Approximate values from a learned model for known or invented materials (not simulated directly)

crystalline Zr₃ScN₄ on an a-Al₂O₃ substrate, with 2 O/nm² at the interface | ML-r²SCAN (remark: a learned potential made the glass) | work of separation with slabs frozen at the interface geometry: 3.46 J m-2
Cd3Ir on amorphous ZrO2 | ML-r²SCAN (remark: a learned potential made the glass) | work of separation with slabs frozen at the interface geometry: 0.69 J m-2
Pt3Mo on amorphous Al2O3 with 4.5 O/nm² between them | ML-r²SCAN (remark: a learned potential made the glass) | work of separation with slabs frozen at the interface geometry: 2.17 J m-2
crystalline W₃Ta on an a-Al₂O₃ substrate, with 7 O/nm² at the interface | ML-r²SCAN (remark: a learned potential made the glass) | work of separation with slabs frozen at the interface geometry: 1.77 J m-2
crystalline Pt₃Nb on an a-Al₂O₃ substrate, with 7 O/nm² at the interface | ML-r²SCAN (remark: a learned potential made the glass) | work of separation with slabs frozen at the interface geometry: 2.67 J m-2
CoPt on an a-ZrO₂ substrate, with 7 O/nm² at the interface | ML-r²SCAN (remark: a learned potential made the glass) | work of separation with slabs frozen at the interface geometry: 2.51 J m-2
largely disordered AuIr on an a-ZrO₂ substrate | ML-r²SCAN (remark: a learned potential made the glass) | work of separation with slabs frozen at the interface geometry: 1.19 J m-2
Ag₃Sn on an a-ZrO₂ substrate | ML-r²SCAN (remark: a learned potential made the glass) | work of separation with slabs frozen at the interface geometry: 0.45 J m-2
crystalline Cd₃Ca on an a-HfO₂ substrate | ML-r²SCAN (remark: a learned potential made the glass) | work of separation with slabs frozen at the interface geometry: 1.91 J m-2
PtCd on an a-HfSiO₄ substrate | ML-r²SCAN (remark: a learned potential made the glass) | work of separation with slabs frozen at the interface geometry: 0.67 J m-2
crystalline Pd₃Ir on an a-Al₂O₃ substrate | ML-r²SCAN (remark: a learned potential made the glass) | work of separation with slabs frozen at the interface geometry: 1.11 J m-2
W3Ir on amorphous ZrO2 | ML-r²SCAN (remark: a learned potential made the glass) | work of separation with slabs frozen at the interface geometry: 3.24 J m-2
largely disordered BeHf on an a-HfO₂ substrate, with 7 O/nm² at the interface | ML-r²SCAN (remark: a learned potential made the glass) | work of separation with slabs frozen at the interface geometry: 3.32 J m-2
crystalline SiC on an a-ZrO₂ substrate, with 7 O/nm² at the interface | ML-r²SCAN (remark: a learned potential made the glass) | work of separation with slabs frozen at the interface geometry: 3.25 J m-2
crystalline NbW on an a-HfO₂ substrate | ML-r²SCAN (remark: a learned potential made the glass) | work of separation with slabs frozen at the interface geometry: 3.01 J m-2
largely disordered Lu₃W on an a-HfSiO₄ substrate | ML-r²SCAN (remark: a learned potential made the glass) | work of separation with slabs frozen at the interface geometry: 3.84 J m-2
crystalline Ti3Mg on amorphous Al2O3 with 2 O/nm² between them | ML-r²SCAN (remark: a learned potential made the glass) | work of separation with slabs frozen at the interface geometry: 3.41 J m-2
Pt3Al on amorphous ZrO2 | ML-r²SCAN (remark: a learned potential made the glass) | work of separation with slabs frozen at the interface geometry: 1.85 J m-2
LaGa on an a-HfO₂ substrate, with 4.5 O/nm² at the interface | ML-r²SCAN (remark: a learned potential made the glass) | work of separation with slabs frozen at the interface geometry: 3.25 J m-2
LaRu on an a-Al₂O₃ substrate | ML-r²SCAN (remark: a learned potential made the glass) | work of separation with slabs frozen at the interface geometry: 2.24 J m-2
Be₃Co on an a-HfSiO₄ substrate | ML-r²SCAN (remark: a learned potential made the glass) | work of separation with slabs frozen at the interface geometry: 2.28 J m-2
Pd on an a-HfO₂ substrate, with 4.5 O/nm² at the interface | ML-r²SCAN (remark: a learned potential made the glass) | work of separation with slabs frozen at the interface geometry: 1.99 J m-2
PdTi on an a-Al₂O₃ substrate, with 2 O/nm² at the interface | ML-r²SCAN (remark: a learned potential made the glass) | work of separation with slabs frozen at the interface geometry: 2.75 J m-2
crystalline V₃YN₄ on an a-HfSiO₄ substrate, with 4.5 O/nm² at the interface | ML-r²SCAN (remark: a learned potential made the glass) | work of separation with slabs frozen at the interface geometry: 2.59 J m-2